| compound | symmetry | system | method | result |
|---|---|---|---|---|
| Li2In2Bi2Sb5As | Pmn21 | - | ML-r2SCAN | isotopically pure average lattice thermal conductivity at room temperature (r2SCAN, BTE) 1.9 W m-1 K-1 |
| NaPH2Se2 | C2/m | temperature: 300 | ML-r²SCAN+rVV10 | isotopically pure average lattice thermal conductivity at room temperature (r2SCAN, BTE) 0.9 W m-1 K-1 |
| Gd4Rh2O9 (gadolinium rhodium oxide) | P21/c | absolute temperature 300 K | ML-r2SCAN | κ_L (isotopically pure) 3.0 W m-1 K-1 |
| YIn3O6 | Pcca | at 300 K | ML-r2SCAN | κ_L (isotopically pure) 6 W m-1 K-1 |
| HgP2 (mercury phosphide) | P43212 | absolute temperature 300 K | ML-r2SCAN | κ_L (isotopically pure) 2.1 W m-1 K-1 |
| ordered Mg0.5Hg0.5Te | Pna21 | absolute temperature 300 K | ML-r2SCAN | κ_L (isotopically pure) 0.7 W m-1 K-1 |
| CuMn6O13 (copper manganese oxide) | P-1 | absolute temperature 300 K | ML-r²SCAN+U | κ_L (isotopically pure) 29 W m-1 K-1 |
| CsKSb (cesium potassium antimonide) | R-3m | - | ML-r²SCAN+rVV10 | isotopically pure average lattice thermal conductivity at room temperature (r2SCAN, BTE) 0.5 W m-1 K-1 |
| CsFe4Se4 (cesium iron selenide) | Amm2 | absolute temperature 300 K | ML-r2SCAN | κ_L (isotopically pure) 1.4 W m-1 K-1 |
| Na10Hg5Te6Se4 | I41/acd | temperature: 300 | ML-r²SCAN+rVV10 | isotopically pure average lattice thermal conductivity at room temperature (r2SCAN, BTE) 0.4 W m-1 K-1 |
| Na4Y3NpS8 (sodium yttrium neptunium sulfide) | R-3m | temperature: 300 | ML-r2SCAN | isotopically pure average lattice thermal conductivity at room temperature (r2SCAN, BTE) 3 W m-1 K-1 |
| Tb3InS6 (terbium indium sulfide) | Pnnm | absolute temperature 300 K | ML-r2SCAN | κ_L (isotopically pure) 1.7 W m-1 K-1 |
| C8H16CoO12 | P-1 | at 300 K | ML-r2SCAN | κ_L (isotopically pure) 1.9 W m-1 K-1 |
| Mg4As2O9 | P-3c1 | absolute temperature 300 K | ML-r2SCAN | κ_L (isotopically pure) 11 W m-1 K-1 |
| Ca2Mo3O8 | P-1 | temperature: 300 | ML-r2SCAN | isotopically pure average lattice thermal conductivity at room temperature (r2SCAN, BTE) 8 W m-1 K-1 |
| K3Sr2Ca2Bi3Se10 | Pm | temperature: 300 | ML-r²SCAN+rVV10 | isotopically pure average lattice thermal conductivity at room temperature (r2SCAN, BTE) 1.5 W m-1 K-1 |
| Mg2CaS3 (magnesium calcium sulfide) | Imm2 | absolute temperature 300 K | ML-r²SCAN+rVV10 | κ_L (isotopically pure) 11 W m-1 K-1 |
| W3Se5S5 | P21 | at 300 K | ML-r²SCAN+rVV10 | κ_L (isotopically pure) 13 W m-1 K-1 |
| RbH2S3 | P1 | temperature: 300 | ML-r2SCAN | isotopically pure average lattice thermal conductivity at room temperature (r2SCAN, BTE) 0.5 W m-1 K-1 |
| C16H13ClO2 | P21 | - | ML-r2SCAN | isotopically pure average lattice thermal conductivity at room temperature (r2SCAN, BTE) 1.3 W m-1 K-1 |
| LiNiCl3 (lithium nickel chloride) | P-3m1 | absolute temperature 300 K | ML-r²SCAN+U | κ_L (isotopically pure) 4 W m-1 K-1 |
| Na2In2Ge3Se8S | Amm2 | temperature: 300 | ML-r²SCAN+rVV10 | isotopically pure average lattice thermal conductivity at room temperature (r2SCAN, BTE) 0.7 W m-1 K-1 |
| KLiSi2 | I41/acd | temperature: 300 | ML-r2SCAN | isotopically pure average lattice thermal conductivity at room temperature (r2SCAN, BTE) 0.8 W m-1 K-1 |
| CuCo5O8 (copper cobalt oxide) | F-43m | absolute temperature 300 K | ML-r²SCAN+U | κ_L (isotopically pure) 23 W m-1 K-1 |